Within ML-r²SCAN+rVV10, a neutral O vacancy in NaTlO2 (R-3m) (O-rich) is found to have a ΔEf of 2.44 eV.
A neutral O vacancy defect (Vac_O) in nickel dichromate (Pa3̄) (O-rich) was studied in ML-r²SCAN+U, where its ΔEf equals 2.81 eV.
Within ML-r2SCAN, a neutral Sb vacancy in Li4C4Sb (P21/m) (Sb-rich) is found to have a ΔEf of 1.75 eV.
Within ML-r2SCAN, a neutral Ga vacancy defect (Vac_Ga) in Ga₄ZnAs₄S (R3m) (Ga-rich) is found to have a ΔEf of 3.46 eV.
A neutral Ga vacancy defect (Vac_Ga) in Au₃Rh₃Ga₂₅Y₈ (P4/mmm) (Ga-rich) was studied in ML-r2SCAN, where its ΔEf equals 0.65 eV.
Within ML-r2SCAN, a neutral O vacancy defect (Vac_O) in Pa₂MoO₆ (Immm) (O-rich) is found to have a ΔEf of 5.86 eV.
A neutral Te vacancy defect (Vac_Te) in MnGeTe₂ (Pmn2₁) (Te-rich) was studied in ML-r2SCAN, where its ΔEf equals 2.06 eV.
Within ML-r2SCAN, a neutral Au vacancy defect (Vac_Au) in AuLaO₃ (R3̄c) (Au-rich) is found to have a ΔEf of 2.14 eV.
A neutral Al vacancy defect (Vac_Al) in Al₂Cr₂LaC (P4/mmm) (Al-rich) was studied in ML-r2SCAN, where its ΔEf equals 2.29 eV.
Within ML-r2SCAN, a neutral Pt vacancy defect (Vac_Pt) in Cu₉Pt₁₆Mg₂₄ (R3m) (Pt-rich) is found to have a ΔEf of 0.37 eV.
Within ML-r2SCAN, a neutral Si vacancy in HfFeSi3 (I4mm) (Si-rich) is found to have a ΔEf of 0.96 eV.
Within ML-r2SCAN, a neutral Fe vacancy defect (Vac_Fe) in Fe₁₇Y₂ (P6₃/mmc) (Fe-rich) is found to have a ΔEf of 1.65 eV.
Within ML-r2SCAN, a neutral Ti vacancy defect (Vac_Ti) in Pt₄PdGa₇Ti (P321) (Ti-rich) is found to have a ΔEf of 2.07 eV.
A neutral Si vacancy defect (Vac_Si) in Ga₂Ir₅Si (Pbam) (Si-rich) was studied in ML-r2SCAN, where its ΔEf equals 3.05 eV.
A neutral Ba vacancy defect (Vac_Ba) in AuBa₂P (Fm3̄m) (Ba-rich) was studied in ML-r2SCAN, where its ΔEf equals 3.42 eV.
A neutral Ni vacancy in Mg2NiWO6 (P21/c) (Ni-rich) was studied in ML-r²SCAN+U, where its ΔEf equals 4.84 eV.
A neutral Si vacancy defect (Vac_Si) in GaPt₆Si (I4̄2m) (Si-rich) was studied in ML-r2SCAN, where its ΔEf equals 3.01 eV.
Within ML-r2SCAN, a neutral Ge vacancy defect (Vac_Ge) in GaGe₆Sb (I4̄2m) (Ge-rich) is found to have a ΔEf of 1.96 eV.
A neutral N vacancy defect (Vac_N) in IrNi₅N₂ (I4/mmm) (N-rich) was studied in ML-r2SCAN, where its ΔEf equals -0.02 eV.
Within ML-r2SCAN, a neutral Zn vacancy defect (Vac_Zn) in Ir₃Zn (Pm3̄m) (Zn-rich) is found to have a ΔEf of 1.93 eV.
A neutral Y vacancy defect (Vac_Y) in Al₅YN₆ (C2/m) (Y-rich) was studied in ML-r2SCAN, where its ΔEf equals 6.30 eV.
A neutral Ge vacancy defect (Vac_Ge) in GaY₉Ge₂TeS₆ (Cm) (Ge-rich) was studied in ML-r2SCAN, where its ΔEf equals 2.79 eV.
A neutral S vacancy in Li3CoFeS4 (Cm) (S-rich) was studied in ML-r2SCAN, where its ΔEf equals 3.00 eV.
Within ML-r²SCAN+rVV10, a neutral Cd vacancy in Sr2CdAsP (Cmc21) (Cd-rich) is found to have a ΔEf of 2.39 eV.